Estimates, from a fitted model

Sample: Ir$_{2}$Ni$_{3}$Rh$_{6}$Se$_{15}$. Known ML-estimated formation enthalpy: -0.43 eV/atom.